Estimated by a model fitted to DFT

compound & symmetry & system & method & remark & result \\
\hline
3C-carborundum & F-43m & pair made of S on the C site and Ag on the C site & estimated HSE06 & shallow levels aren't counted & (2+/1+) CTL above the VBM 0.57 eV \\
bixbyite diindium trioxide & Ia-3 & pair made of Cl on the O site and C on the In site & ML-estimated HSE06 & shallow levels aren't counted & (1+/0) CTL above the VBM 2.58 eV \\
beta-gallium sesquioxide & C2/m & pair made of Ta on the Ga site and Be on the Ga site & ML-estimated HSE06 & shallow levels aren't counted & (2+/1+) CTL above the VBM 0.35 eV \\
gallium monoarsenide (GaAs) & - & pair made of interstitial N and interstitial K & ML-estimated HSE06 & shallow levels aren't counted & (1+/0) CTL above the VBM 0.25 eV \\
beta-trisilicon tetranitride & P6_3/m & pair made of Se on the N site and Hf on the Si site & ML-estimated HSE06 & shallow levels aren't counted & (1+/0) CTL above the VBM 3.59 eV \\
C & Fd-3m & As on C's site next to Te on C's site & surrogate HSE06 & shallow levels aren't counted & (3+/1+) CTL above the VBM 1.46 eV \\
theta-aluminum(III) oxide & C2/m & pair made of Ge on the Al site and F on the O site & estimated HSE06 & shallow levels aren't counted & (2+/0) CTL above the VBM 3.88 eV \\
calcium difluoride (CaF2) & Fm-3m & pair made of interstitial N and Mo on the Ca site & ML-predicted HSE06 & shallow levels aren't counted & (1+/0) CTL above the VBM 5.04 eV \\
monoclinic HfO2 & P21/c & Ag on Hf's site next to Ta on Hf's site & ML-predicted HSE06 & shallow levels aren't counted & (0/1-) CTL above the VBM 1.5 eV \\
rhombohedral perovskite lanthanum aluminium oxide & - & pair made of a native La interstitial and In on the La site & ML-predicted HSE06 & shallow levels aren't counted & (3+/2+) CTL above the VBM 4.14 eV \\
tetragonal rutile tin(IV) oxide & - & pair made of Na on the Sn site and Cd on the Sn site & ML-HSE06 & shallow levels aren't counted & (0/1-) CTL above the VBM 0.9 eV \\
aluminium nitride (AlN) & - & pair made of interstitial Na and Hf on the Al site & ML-predicted HSE06 & shallow levels aren't counted & (1+/0) CTL above the VBM 4.56 eV \\
ordered Hf0.5Zr0.5O2 & Pc & pair made of interstitial F and N on the O site, ordered alloy & estimated HSE06 & shallow levels aren't counted & (3+/2+) CTL above the VBM 1.59 eV \\
2H-tungsten(IV) sulfide & P6_3/mmc & pair made of Si on the W site and Be on the W site & ML-predicted HSE06 & shallow levels aren't counted & (0/1-) CTL above the VBM 0.35 eV \\
quartz (silicon(IV) oxide) & P3_221 & pair made of K on the Si site and Hf on the Si site & ML-predicted HSE06 & shallow levels aren't counted & (0/1-) CTL above the VBM 1.84 eV \\
2H-MoS2 & P63/mmc & Be on Mo's site next to P on S's site & ML-estimated HSE06 & shallow levels aren't counted & (0/1-) CTL above the VBM 0.23 eV \\
hafnium(IV) silicate (HfSiO4) & I4_1/amd & pair made of Na on the Hf site and Cu on the Hf site & ML-predicted HSE06 & shallow levels aren't counted & (1-/2-) CTL above the VBM 1.16 eV \\
elemental silicon (Si) & - & pair made of interstitial Na and a lattice vacancy & estimated HSE06 & shallow levels aren't counted & (1-/2-) CTL above the VBM 1 eV \\
monoclinic zirconium(IV) oxide & - & pair made of interstitial Cu and As on the O site & ML-HSE06 & shallow levels aren't counted & (3+/2+) CTL above the VBM 2.07 eV \\
indium gallium zinc oxide (InGaZnO4) & P2/m & pair made of Y on the Zn site and Ag on the Ga site, ordered alloy & ML-estimated HSE06 & shallow levels aren't counted & (2+/1+) CTL above the VBM 0.14 eV \\
tetragonal SrTiO3 & I4/mcm & I on O's site next to S on O's site & ML-predicted HSE06 & shallow levels aren't counted & (3+/1+) CTL above the VBM 1.6 eV \\
cubic ceric oxide & - & pair made of interstitial Be and Na on the Ce site & ML-estimated HSE06 & shallow levels aren't counted & (1+/0) CTL above the VBM 0.97 eV \\
argutite (germanium(IV) oxide) & - & pair made of Y on the Ge site and Sr on the Ge site & ML-predicted HSE06 & shallow levels aren't counted & (2+/1+) CTL above the VBM 0.19 eV \\
anatase TiO2 & I41/amd & Br on O's site next to Y on Ti's site & ML-predicted HSE06 & shallow levels aren't counted & (4+/2+) CTL above the VBM 0.8 eV \\